# Neural-network predictions for possibly hypothetical materials

According to ML-r²SCAN+rVV10, Sc4In2Mg3Te7Se5 (P-1, no. 2) has an estimated band gap of 1.02 eV.
At the ML-r²SCAN+rVV10 with HSE06 band edges level, cubic CdTe (110)/orthorhombic Al2TiO5 (010) shows a valence offset (film less substrate) of 3.14 eV.
According to ML-r²SCAN, PrRu2P2 (I4/mmm) (remark: 4f levels left out) has an estimated band gap of 0.00 eV.
According to ML-r²SCAN, PrZn2Ga18Rh2 intermetallic (P6_3/mmc, no. 194) has a phonon-limited resistivity at 300 K of 45.4 μΩ cm.
According to ML-r²SCAN, an YPt3 contact to GaN (10-10) has an interface energy of 0.95 J/m².
At the ML-r²SCAN level, Li4B3C5 (Pmm2, no. 25) shows a bulk modulus of 168 GPa.
According to ML-r²SCAN+rVV10, cubic PmPo (100) covered by cubic Rb2TeCl6 (100) (remark: this method failed a lab check) has a work of separation of 0.50 J/m².
At the ML-r²SCAN with hybrid band edges level, the a-N0.7Y0.3O2.2/1L MoS2 insulator-semiconductor interface (remark: a learned potential made the glass; this method failed a lab check) shows an electron barrier of 1.70 eV.
According to ML-r²SCAN, C4H11NO4(012) surface (Pca2_1, no. 29) (from the bulk band edges) has an ionization energy of 6.20 eV.
At the ML-r²SCAN level, Sr3BaO4 (Pmn21) shows a mean linear thermal expansion at 300 K of 8.2 ppm/K.
At the ML-r²SCAN level, amorphous Fe69Mo21Sc7C3 (remark: a learned potential made the glass; the modulus is about 15% above a fully relaxed glass's) shows a Young's modulus of 133 GPa.
At the ML-r²SCAN+rVV10 level, amorphous Sn76Al12Zn7In5 oxide (remark: a learned potential made the glass) shows a Young's modulus of 131 GPa.
At the ML-r²SCAN with HSE06 band edges level, a Pd3B contact to H-terminated diamond (001) (remark: this method failed a lab check) shows an electron barrier of 4.87 eV.
At the ML-HSE06 on a learned potential's paths level, neodymium vacancy (V_Nd) diffusion in perovskite neodymium scandate (ion charge: 3, path: the easiest) shows a migration barrier of 3.55 eV.
According to ML-r²SCAN and r²SCAN+rVV10, Cu2InVBaS13 (P3m1, no. 156) has a static dielectric constant of 12.0.
According to ML-r²SCAN+rVV10, C2H3N3P4SZn (P-1, no. 2) has an estimated band gap of 3.39 eV.